compound & functional & remark & valence-band offset (first layer minus the second layer) [eV] \\
\hline
β-Al$_{0.25}$In$_{0.25}$Ga$_{1.5}$O$_3$/β-Al$_{0.75}$In$_{0.5}$Ga$_{0.75}$O$_3$ heterostructure on a ($\bar{2}$01) β-Al$_{0.5}$Ga$_{1.5}$O$_3$ substrate & an ML model of a dielectric-dependent hybrid+SOC & this method failed a lab check & -0.18 \\
LaAl$_x$Sc$_{1-x}$O$_3$ (x = 0.5)/SrZr$_x$Sn$_{1-x}$O$_3$ (x = 0.5) heterostructure on a (001) SrSnO$_3$ substrate & an ML model of a dielectric-dependent hybrid+SOC & this method failed a lab check & 0.67 \\
PbSnO$_3$/LaLuO$_3$ heterostructure on a (001) La$_{0.5}$Bi$_{0.5}$GaO$_3$ substrate & an ML model of a dielectric-dependent hybrid+SOC & this method failed a lab check & -0.02 \\
β-Al0.75Ga1.25O3/β-Al1.25Ga0.75O3 on β-Ga2O3(001) & an ML model of a dielectric-dependent hybrid+SOC & this method failed a lab check & 0.14 \\
PbHfO$_3$/KTaO$_3$ heterostructure on a (001) LaAl$_{0.75}$Ga$_{0.25}$O$_3$ substrate & an ML model of a dielectric-dependent hybrid+SOC & this method failed a lab check & 1.27 \\
KTa$_x$Sb$_{1-x}$O$_3$ (x = 0.5)/SrZrO$_3$ heterostructure on a (001) BaZrO$_3$ substrate & an ML model of a dielectric-dependent hybrid+SOC & this method failed a lab check & 0.24 \\
β-(Al$_x$Ga$_{1-x}$)$_2$O$_3$ (x = 0.375)/β-AlGaO$_3$ heterostructure on a (010) β-Al$_{0.25}$Ga$_{1.75}$O$_3$ substrate & an ML model of a dielectric-dependent hybrid+SOC & this method failed a lab check & 0.03 \\
Ba$_{0.5}$Ca$_{0.5}$Sn$_{0.5}$Ti$_{0.5}$O$_3$/PbTi$_x$Ge$_{1-x}$O$_3$ (x = 0.25) heterostructure on a (001) SrTiO$_3$ substrate & an ML model of a dielectric-dependent hybrid+SOC & this method failed a lab check & -1.39 \\
Ba$_{0.5}$Ca$_{0.5}$Zr$_{0.25}$Sn$_{0.75}$O$_3$/KTa$_x$Sb$_{1-x}$O$_3$ (x = 0.75) heterostructure on a (001) LaInO$_3$ substrate & an ML model of a dielectric-dependent hybrid+SOC & this method failed a lab check & -0.36 \\
LaScO$_3$/SrSn$_x$Ti$_{1-x}$O$_3$ (x = 0.5) heterostructure on a (001) PrScO$_3$ substrate & an ML model of a dielectric-dependent hybrid+SOC & this method failed a lab check & 0.23 \\
β-Al1.25Ga0.75O3/β-Al1.25In0.5Ga0.25O3 on β-Al1.25In0.25Ga0.5O3(001) & an ML model of a dielectric-dependent hybrid+SOC & this method failed a lab check & -0.18 \\
K0.5Na0.5Nb0.75Sb0.25O3/KNbO3 on KNb0.5Sb0.5O3(001) & an ML model of a dielectric-dependent hybrid+SOC & this method failed a lab check & -0.18 \\
Sr$_x$Ca$_{1-x}$TiO$_3$ (x = 0.5)/K$_{0.5}$Na$_{0.5}$Ta$_{0.5}$Sb$_{0.5}$O$_3$ heterostructure on a (001) PrScO$_3$ substrate & an ML model of a dielectric-dependent hybrid+SOC & this method failed a lab check & 0.71 \\
β-(Al$_x$Ga$_{1-x}$)$_2$O$_3$ (x = 0.375)/β-Al$_{1.25}$In$_{0.5}$Ga$_{0.25}$O$_3$ heterostructure on a (010) β-Al$_{1.25}$Ga$_{0.75}$O$_3$ substrate & an ML model of a dielectric-dependent hybrid+SOC & this method failed a lab check & 0.10 \\
NaSbO$_3$/SrZrO$_3$ heterostructure on a (001) CaHfO$_3$ substrate & an ML model of a dielectric-dependent hybrid+SOC & this method failed a lab check & -0.24 \\
β-(Al$_x$Ga$_{1-x}$)$_2$O$_3$ (x = 0.375)/β-Al$_{1.25}$In$_{0.5}$Ga$_{0.25}$O$_3$ heterostructure on a ($\bar{2}$01) β-Al$_{0.25}$Ga$_{1.75}$O$_3$ substrate & an ML model of a dielectric-dependent hybrid+SOC & this method failed a lab check & -0.24 \\
β-Al$_{0.5}$In$_{0.25}$Ga$_{1.25}$O$_3$/β-(Al$_x$Ga$_{1-x}$)$_2$O$_3$ (x = 0.625) heterostructure on a (010) β-Al$_{0.25}$In$_{0.25}$Ga$_{1.5}$O$_3$ substrate & an ML model of a dielectric-dependent hybrid+SOC & this method failed a lab check & 0.16 \\
β-(In$_x$Ga$_{1-x}$)$_2$O$_3$ (x = 0.125)/β-Al$_{1.25}$In$_{0.25}$Ga$_{0.5}$O$_3$ heterostructure on a (001) β-AlIn$_{0.25}$Ga$_{0.75}$O$_3$ substrate & an ML model of a dielectric-dependent hybrid+SOC & this method failed a lab check & 0.24 \\
PbZr$_x$Ti$_{1-x}$O$_3$ (x = 0.25)/PbHf$_x$Ge$_{1-x}$O$_3$ (x = 0.25) heterostructure on a (001) KNbO$_3$ substrate & an ML model of a dielectric-dependent hybrid+SOC & this method failed a lab check & 0.17 \\
β-Al$_{1.25}$In$_{0.25}$Ga$_{0.5}$O$_3$/β-(Al$_x$Ga$_{1-x}$)$_2$O$_3$ (x = 0.125) heterostructure on a ($\bar{2}$01) β-Al$_{1.5}$Ga$_{0.5}$O$_3$ substrate & an ML model of a dielectric-dependent hybrid+SOC & this method failed a lab check & -0.03 \\
BiScO$_3$/PbHf$_x$Sn$_{1-x}$O$_3$ (x = 0.5) heterostructure on a (001) Ba$_{0.5}$Ca$_{0.5}$TiO$_3$ substrate & an ML model of a dielectric-dependent hybrid+SOC & this method failed a lab check & 0.27 \\
La$_x$Bi$_{1-x}$ScO$_3$ (x = 0.5)/Ba$_x$Pb$_{1-x}$HfO$_3$ (x = 0.5) heterostructure on a (001) SrTiO$_3$ substrate & an ML model of a dielectric-dependent hybrid+SOC & this method failed a lab check & 0.43 \\
LaScO$_3$/PbHf$_x$Ge$_{1-x}$O$_3$ (x = 0.5) heterostructure on a (001) K$_{0.5}$Na$_{0.5}$TaO$_3$ substrate & an ML model of a dielectric-dependent hybrid+SOC & this method failed a lab check & -0.72 \\
β-In0.25Ga1.75O3/β-Al1.25In0.25Ga0.5O3 on β-Al0.25Ga1.75O3(001) & an ML model of a dielectric-dependent hybrid+SOC & this method failed a lab check & 0.24 \\
La0.5Bi0.5ScO3/PbSnO3 on Sr0.5Pb0.5Hf0.75Ti0.25O3(001) & an ML model of a dielectric-dependent hybrid+SOC & this method failed a lab check & 0.18 \\
Ba$_{0.5}$Ca$_{0.5}$Hf$_{0.25}$Ti$_{0.75}$O$_3$/CaSnO$_3$ heterostructure on a (001) SrTiO$_3$ substrate & an ML model of a dielectric-dependent hybrid+SOC & this method failed a lab check & 0.83 \\
β-Al0.25In0.25Ga1.5O3/β-AlIn0.25Ga0.75O3 on β-Al0.5Rh1.5O3(001) & an ML model of a dielectric-dependent hybrid+SOC & this method failed a lab check & 0.16 \\
LaGa0.75Sc0.25O3/Ba0.5Sr0.5HfO3 on BaTiO3(001) & an ML model of a dielectric-dependent hybrid+SOC & this method failed a lab check & 0.47 \\
Sr$_x$Pb$_{1-x}$SnO$_3$ (x = 0.5)/YInO$_3$ heterostructure on a (001) KTaO$_3$ substrate & an ML model of a dielectric-dependent hybrid+SOC & this method failed a lab check & 0.37 \\
β-(Al$_x$Ga$_{1-x}$)$_2$O$_3$ (x = 0.625)/β-(In$_x$Ga$_{1-x}$)$_2$O$_3$ (x = 0.125) heterostructure on a (010) β-Al$_{0.5}$In$_{0.5}$GaO$_3$ substrate & an ML model of a dielectric-dependent hybrid+SOC & this method failed a lab check & -0.02 \\
NaSbO3/KTaO3 on La0.5Bi0.5AlO3(001) & an ML model of a dielectric-dependent hybrid+SOC & this method failed a lab check & -0.73 \\
BaSnO3/KNbO3 on CaSn0.25Ti0.75O3(001) & an ML model of a dielectric-dependent hybrid+SOC & this method failed a lab check & -0.44 \\